ML-r2SCAN with HSE06 band edges predicts that substitutional Mo on the Sc site in YMnScGaO6 [No. 157] (Δμ at the growth limit of lowest defect ΔH_f) (remark: further charges may be stable) has a midgap formation energy of 0.16 eV.
an ML model of the study of a defect (r2SCAN+rVV10, against HSE06's band edges) gives interstitial H in Hg2CdTe3 [No. 9] (remark: further charges may be stable) a defect formation energy (DFE) with E_F at the center of the band gap, under defect-favoring growth conditions of 1.34 eV.
ML-r2SCAN+rVV10 with HSE06 band edges predicts that C on P's site in ZnCu3P3Cl2 [P1] (in the growth that favours it most) (remark: further charges may be stable) has a midgap formation energy of 1.94 eV.
an ML model of the study of a defect (r2SCAN, against HSE06's band edges) gives interstitial Co in Al2SiO5 [No. 58] (remark: further charges may be stable) a defect formation energy (DFE) with E_F at the center of the band gap, under defect-favoring growth conditions of 2.29 eV.